Output of a DFT surrogate for materials that may not exist.

amorphous Si-Ge-Nb-O (cation ratio Si:Ge:Nb = 66:22:12); ML-r2SCAN+rVV10 (remark: a learned potential made the glass); formation energy: -2.68 eV/atom
amorphous SiC0.463N0.976 (2.934 g/cm3); ML-r2SCAN+rVV10 (remark: a learned potential made the glass); formation energy: -0.58 eV/atom
amorphous indium-selenium (22 at.% In and 78 at.% Se); ML-r2SCAN+rVV10 (remark: a learned potential made the glass); formation energy: -0.25 eV/atom
amorphous indium-selenium-sulfur (11 at.% In, 55 at.% Se and 34 at.% S); ML-r2SCAN+rVV10 (remark: a learned potential made the glass); formation energy: -0.07 eV/atom